Surrogate-model predictions

According to ML-HSE06, the tellurium-germanium pair (Te_C–Ge_C) in C (No. 227) has a binding energy for (Ge_C–Te_C)^0 formed from Ge_C^0 + Te_C^0 (positive means attraction) of -1.13 eV. According to estimated HSE06, Au on C's site next to N on C's site in 3C-SiC (F-43m) has a binding energy for (Au_C–N_C)^1+ formed from Au_C^0 + N_C^1+ (positive means attraction) of 0.45 eV. According to ML-predicted HSE06, the vacancy-sulfur pair (V_O–S_O) in theta-Al2O3 has a binding energy for (S_O–V_O)^0 formed from S_O^0 + V_O^0 (positive means attraction) of 0.29 eV. At the surrogate HSE06 level, Mg on Si's site next to S on Si's site in diamond cubic Si (Fd-3m) shows a binding energy for (Mg_Si–S_Si)^1+ formed from Mg_Si^1- + S_Si^2+ (positive means attraction) of 2.26 eV. According to estimated HSE06, Ba on Hf's site next to Se on O's site in monoclinic HfO2 (P21/c) has a binding energy for (Ba_Hf–Se_O)^2- formed from Ba_Hf^2- + Se_O^0 (positive means attraction) of 0.62 eV. At the ML-predicted HSE06 level, the vacancy-selenium pair (V_Si–Se_O) in alpha-quartz SiO2 shows a binding energy for (Se_O–V_Si)^2+ formed from Se_O^2+ + V_Si^0 (positive means attraction) of 10.34 eV. At the ML-HSE06 level, the lithium-cadmium pair (Li_Ga–Cd_Zn) in ZnGaInO4 (No. 10) (ordered mixed crystal) shows a binding energy for (Cd_Zn–Li_Ga)^1+ formed from Cd_Zn^0 + Li_Ga^1+ (positive means attraction) of 0.25 eV. According to surrogate HSE06, the tungsten-cadmium pair (W_Zr–Cd_Hf) in ordered Hf0.5Zr0.5O2 (No. 7) (ordered mixed crystal) has a binding energy for (Cd_Hf–W_Zr)^2+ formed from Cd_Hf^0 + W_Zr^2+ (positive means attraction) of 0.4 eV. At the ML-HSE06 level, the chlorine-oxygen pair (Cl_i–O_As) in GaAs shows a binding energy for Fermi energy at mid-gap (positive means attraction) of 1.66 eV. At the estimated HSE06 level, the germanium-iron pair (Ge_B–Fe_B) in BN (No. 216) shows a binding energy for (Fe_B–Ge_B)^2+ formed from Fe_B^1+ + Ge_B^1+ (positive means attraction) of -0.55 eV. At the ML-estimated HSE06 level, the molybdenum-gallium pair (Mo_Ga–Ga_O) in β-Ga2O3 shows a binding energy for (Ga_O–Mo_Ga)^1+ formed from Ga_O^0 + Mo_Ga^1+ (positive means attraction) of 1.43 eV. At the surrogate HSE06 level, the titanium-phosphorus pair (Ti_Sn–P_Sn) in rutile SnO2 shows a binding energy for Fermi energy at the conduction band edge (positive means attraction) of 0.25 eV. At the estimated HSE06 level, the zinc-tin pair (Zn_Al–Sn_Al) in AlN shows a binding energy for (Sn_Al–Zn_Al)^1+ formed from Sn_Al^1+ + Zn_Al^0 (positive means attraction) of 0.1 eV. According to ML-predicted HSE06, Cl on Ge's site next to Fe on Ge's site in diamond-cubic Ge (Fd-3m) has a binding energy for neutral pair from neutral constituents (positive means attraction) of 0.95 eV. According to surrogate HSE06, the titanium-gallium pair (Ti_Si–Ga_Si) in beta-Si3N4 has a binding energy for (Ga_Si–Ti_Si)^1- formed from Ga_Si^1- + Ti_Si^0 (positive means attraction) of 0.02 eV. At the surrogate HSE06 level, Cl on O's site next to interstitial Li in cubic Y2O3 (Ia-3) shows a binding energy for (Cl_O–Li_i)^1- formed from Cl_O^1- + Li_i^0 (positive means attraction) of 0.34 eV.